| Formula | Symmetry | Functional | Interband part of Im ε(ω) at a photon energy of 2 eV |
|---|---|---|---|
| IrMoTi2 | P4/mmm | ML-r²SCAN | 32.9 |
| MgNb3 | Immm | ML-r²SCAN | 23.3 |
| RhPd6Sn9TiHf | P4/nmm | ML-r²SCAN | 22.7 |
| AlGa2Ti5 | I4/mmm | ML-r²SCAN | 19.6 |
| MnAg2Au8 | C2/m | ML-r²SCAN | 7.4 |
| CuScAsP | Fm-3m | ML-r²SCAN | 15.3 |
| Sn2Al3NiY3 | P-62m | ML-r²SCAN | 20.4 |
| PdAl4Ge3 | P-1 | ML-r²SCAN | 29.2 |